## Ca5Si2N6 (C2/c)
ML-r2SCAN results
mean lattice thermal conductivity with one isotope of each element at 300 K by the Boltzmann equation in r2SCAN: 2.1 W/(m K)

## Hg3ZnSmNaS6 (I-42m), temperature: 300
ML-r2SCAN results
mean lattice thermal conductivity with one isotope of each element at 300 K by the Boltzmann equation in r2SCAN: 0.7 W/(m K)

## PbSnHf15SO36 (P1)
ML-r2SCAN+rVV10 results
mean lattice thermal conductivity with one isotope of each element at 300 K by the Boltzmann equation in r2SCAN: 3 W/(m K)

## CoZrSb2O8 (Cmmm), at a temperature of 300 K
ML-r2SCAN+U results
isotopically pure lattice thermal conductivity: 17 W/(m K)

## InB3Sb4 (P-43m), at a temperature of 300 K
ML-r2SCAN+rVV10 results
isotopically pure lattice thermal conductivity: 35 W/(m K)

## CaCs2Br3Cl (Immm), at a temperature of 300 K
ML-r2SCAN+rVV10 results
isotopically pure lattice thermal conductivity: 0.5 W/(m K)

## SnPt3K2S6 (R-3m)
ML-r2SCAN results
mean lattice thermal conductivity with one isotope of each element at 300 K by the Boltzmann equation in r2SCAN: 2.2 W/(m K)

## BeSN2 (Pna21), temperature: 300
ML-r2SCAN results
mean lattice thermal conductivity with one isotope of each element at 300 K by the Boltzmann equation in r2SCAN: 76 W/(m K)

## Ag6Mg3Ge2Te4S18 (C2/m), at a temperature of 300 K
ML-r2SCAN+rVV10 results
isotopically pure lattice thermal conductivity: 0.7 W/(m K)

## Zn4TeSeS2 (I-4), temperature: 300
ML-r2SCAN results
mean lattice thermal conductivity with one isotope of each element at 300 K by the Boltzmann equation in r2SCAN: 13 W/(m K)

## Cu2TaLi3As2S8 (P312), temperature: 300
ML-r2SCAN+rVV10 results
mean lattice thermal conductivity with one isotope of each element at 300 K by the Boltzmann equation in r2SCAN: 1.2 W/(m K)

## Hg7Zn14Be8Te28S (R-3), at a temperature of 300 K
ML-r2SCAN+rVV10 results
isotopically pure lattice thermal conductivity: 1.6 W/(m K)

## Al3Na4Ge3O12I (P-43n), at a temperature of 300 K
ML-r2SCAN results
isotopically pure lattice thermal conductivity: 2.9 W/(m K)

## TaDy3NaCs3O9 (P63/mmc)
ML-r2SCAN results
mean lattice thermal conductivity with one isotope of each element at 300 K by the Boltzmann equation in r2SCAN: 4 W/(m K)

## CaNi3As4O14 (P3m1), at a temperature of 300 K
ML-r2SCAN+U results
isotopically pure lattice thermal conductivity: 3 W/(m K)

## TiK2O2Se (Cmcm), at a temperature of 300 K
ML-r2SCAN results
isotopically pure lattice thermal conductivity: 2.4 W/(m K)

## Sr2SnSi3O9 (P-1), temperature: 300
ML-r2SCAN results
mean lattice thermal conductivity with one isotope of each element at 300 K by the Boltzmann equation in r2SCAN: 1.6 W/(m K)

## Cu2O (Cmcm)
ML-r2SCAN results
mean lattice thermal conductivity with one isotope of each element at 300 K by the Boltzmann equation in r2SCAN: 4 W/(m K)

## CsLi2BS3 (Pnma), at 300 K
ML-r2SCAN results
isotopically pure lattice thermal conductivity: 0.7 W/(m K)

## Pb2SiO5 (Imm2)
ML-r2SCAN results
mean lattice thermal conductivity with one isotope of each element at 300 K by the Boltzmann equation in r2SCAN: 1.4 W/(m K)

## CaTl4Co2O4 (I41/amd), at 300 K
ML-r2SCAN results
isotopically pure lattice thermal conductivity: 0.9 W/(m K)

## TaSb3O7 (Cmcm), at a temperature of 300 K
ML-r2SCAN results
isotopically pure lattice thermal conductivity: 2.1 W/(m K)

## La3Lu3IClO8 (P4/mmm), at 300 K
ML-r2SCAN results
isotopically pure lattice thermal conductivity: 4 W/(m K)

## VPa3Li4O12 (R3), at a temperature of 300 K
ML-r2SCAN results
isotopically pure lattice thermal conductivity: 2.6 W/(m K)